Calculated results with some random noise added

compound, space group, system, method, result
alpha-quartz SiO2, P3221, Sn substituting for Si beside Al in place of one Si atom, approximate HSE06, fixed-charge binding energy for Al_Si(+1) + Sn_Si(0) → Al_Si–Sn_Si(+1) 0.17 eV
ferroelectric orthorhombic HfO2, -, Si_Hf-H_i complex, approximate HSE06, binding energy of the pair in charge state -1 1.38 eV
wurtzite GaN, -, In at a Ga site paired with a N vacancy, approximate HSE06, pair binding energy at total charge +1 0.77 eV